# Learned estimates of DFT results for known or invented materials (not calculations)

KTa0.5Nb0.5O3/SrZr0.25Sn0.75O3 on KTaO3(001) | an ML model of a dielectric-dependent hybrid+SOC (remark: this method failed a lab check) | hole barrier from the first layer into the second: 0.56 eV